Machine-learning estimates for materials that may not exist

Task: estimate the ML-r2SCAN+rVV10 with HSE06 band edges result for antisite Te on the Li sublattice in LiTlTe2 (space group I-42d, no. 122) (remark: further charges may be stable).
Answer: charge-state transition level (+1/0) referenced to the VBM 0.86 eV

Task: estimate the ML-DFT-HSE06 result for H in an interstitial position in IrSbTe (space group P213, no. 198) (remark: further charges may be stable).
Answer: charge-state transition level (+1/0) referenced to the VBM 1.21 eV

Q: What does ML-r2SCAN with HSE06 band edges give for an O vacancy in BiTlO3 (space group Pnma, no. 62) (remark: further charges may be stable)?
A: The charge-state transition level (+1/0) referenced to the VBM is 1.62 eV.

Task: estimate the ML-r2SCAN with HSE06 band edges result for Mg on Cu's site in CuMgO2 (space group R-3m) (remark: further charges may be stable).
Answer: charge-state transition level (+1/0) referenced to the VBM 1.98 eV

Q: What does ML-r2SCAN with HSE06 band edges give for a P vacancy in ordered In0.5Al0.5P (space group P-4m2, no. 115) (remark: further charges may be stable)?
A: The charge-state transition level (+1/0) referenced to the VBM is 1.55 eV.

Task: estimate the ML-r2SCAN with HSE06 band edges result for P on Si's site in Sr2Si (space group Fm-3m) (remark: further charges may be stable).
Answer: charge-state transition level (+1/0) referenced to the VBM 0.86 eV

Q: What does ML-DFT-HSE06 give for a Sn substitutional on O in ordered Hf0.875Zr0.125O2 (space group P1, no. 1) (remark: further charges may be stable)?
A: The charge-state transition level (+1/0) referenced to the VBM is 3.43 eV.

Q: What does ML-r2SCAN with HSE06 band edges give for an O vacancy in Nd3ScO6 (space group Cmc21, no. 36) (remark: further charges may be stable; 4f levels left out)?
A: The charge-state transition level (+1/0) referenced to the VBM is 4.24 eV.

Task: estimate the ML-DD-RSH-CAM result for an O substitutional on N in CaGeN2 (space group R-3m, no. 166) (remark: further charges may be stable).
Answer: charge-state transition level (+1/0) referenced to the VBM 3.28 eV

Task: estimate the ML-DFT-HSE06 result for a B substitutional on As in barium hexafluoroarsenate (space group P1, no. 1) (remark: further charges may be stable).
Answer: charge-state transition level (+1/0) referenced to the VBM 1.45 eV

Q: What does ML-DFT-HSE06 give for an Al substitutional on Zn in Ag2ZnY2S5 (space group Cm, no. 8) (remark: further charges may be stable)?
A: The charge-state transition level (+1/0) referenced to the VBM is 2.25 eV.

Task: estimate the ML-r2SCAN with HSE06 band edges result for the Ba self-interstitial in Ba3ZrF10 (space group Cmcm, no. 63) (remark: further charges may be stable).
Answer: charge-state transition level (+1/0) referenced to the VBM 7.40 eV

Task: estimate the ML-DD-RSH-CAM result for F on S's site in SrS3 (space group P-421m) (remark: further charges may be stable).
Answer: charge-state transition level (+1/0) referenced to the VBM 0.62 eV

Q: What does ML-DD-RSH-CAM give for antisite S on the Tb sublattice in Tb4GaSbS9 (space group Aea2, no. 41) (remark: further charges may be stable; 4f levels left out)?
A: The charge-state transition level (+1/0) referenced to the VBM is 1.02 eV.

Q: What does ML-DFT-HSE06 give for the La self-interstitial in La3YbFe2Rh2O12 (space group Amm2, no. 38) (remark: further charges may be stable)?
A: The charge-state transition level (+1/0) referenced to the VBM is 1.84 eV.

Task: estimate the ML-r2SCAN with HSE06 band edges result for the Al self-interstitial in ordered Al0.75Ga0.25P (space group P-43m, no. 215) (remark: further charges may be stable).
Answer: charge-state transition level (+1/0) referenced to the VBM 2.20 eV

Q: What does ML-r2SCAN+rVV10 with HSE06 band edges give for antisite Cu on the Pd sublattice in CuPdRhS4 (space group Imma, no. 74) (remark: further charges may be stable)?
A: The charge-state transition level (+1/0) referenced to the VBM is 0.26 eV.

Task: estimate the ML-r2SCAN with HSE06 band edges result for a F substitutional on S in vanadyl sulfate (space group P21/c, no. 14) (remark: further charges may be stable).
Answer: charge-state transition level (+1/0) referenced to the VBM 1.30 eV

Task: estimate the ML-DFT-HSE06 result for antisite O on the F sublattice in CCl10NiFN2O6P2 (space group Cmcm, no. 63) (remark: further charges may be stable).
Answer: charge-state transition level (+1/0) referenced to the VBM 0.02 eV

Task: estimate the ML-DFT-HSE06 result for an Al substitutional on Ca in CaCd4S5 (space group I-4, no. 82) (remark: further charges may be stable).
Answer: charge-state transition level (+1/0) referenced to the VBM 2.58 eV

Task: estimate the ML-DD-RSH-CAM result for Nb on Sn's site in CdSnSbP (space group Cc) (remark: further charges may be stable).
Answer: charge-state transition level (+1/0) referenced to the VBM 0.07 eV

Task: estimate the ML-DFT-HSE06 result for Ni on Cu's site in BaCuScS3 (space group Cmcm) (remark: further charges may be stable).
Answer: charge-state transition level (+1/0) referenced to the VBM 0.64 eV

Task: estimate the ML-DD-RSH-CAM result for H in an interstitial position in TeO2F2 (space group Pmc21, no. 26) (remark: further charges may be stable).
Answer: charge-state transition level (+1/0) referenced to the VBM 4.83 eV

Q: What does ML-DD-RSH-CAM give for S vacancy in LaNaTeS (space group P21/c) (remark: further charges may be stable)?
A: The charge-state transition level (+1/0) referenced to the VBM is 2.12 eV.

Q: What does ML-r2SCAN with HSE06 band edges give for H in an interstitial position in Zn4V2O9 (space group P21, no. 4) (remark: further charges may be stable)?
A: The charge-state transition level (+1/0) referenced to the VBM is 2.85 eV.

Q: What does ML-r2SCAN+rVV10 with HSE06 band edges give for H in an interstitial position in Ag2CdSnSe2S2 (space group Fmm2, no. 42) (remark: further charges may be stable)?
A: The charge-state transition level (+1/0) referenced to the VBM is 0.87 eV.

Task: estimate the ML-r2SCAN with HSE06 band edges result for a Si substitutional on Al in ordered In1.5Al0.5O3 (space group R-3, no. 148) (remark: further charges may be stable).
Answer: charge-state transition level (+1/0) referenced to the VBM 3.32 eV

Task: estimate the ML-DFT-HSE06 result for Co on Cs's site in CsSbH2Cl8 (space group P-1) (remark: further charges may be stable).
Answer: charge-state transition level (+1/0) referenced to the VBM 1.62 eV

Q: What does ML-DFT-HSE06 give for a Zr substitutional on La in orthorhombic lanthanum lutetium oxide (remark: further charges may be stable)?
A: The charge-state transition level (+1/0) referenced to the VBM is 4.93 eV.

Task: estimate the ML-DD-RSH-CAM result for N on As's site in As3Si13 (space group P1) (remark: further charges may be stable).
Answer: charge-state transition level (+1/0) referenced to the VBM 0.04 eV

Task: estimate the ML-r2SCAN+rVV10 with HSE06 band edges result for an As substitutional on Sn in Zr3Sn2Se8 (space group C2/m, no. 12) (remark: further charges may be stable).
Answer: charge-state transition level (+1/0) referenced to the VBM 0.78 eV

Task: estimate the ML-DFT-HSE06 result for the Li self-interstitial in LiLuO2 (space group R-3m, no. 166) (remark: further charges may be stable).
Answer: charge-state transition level (+1/0) referenced to the VBM 5.58 eV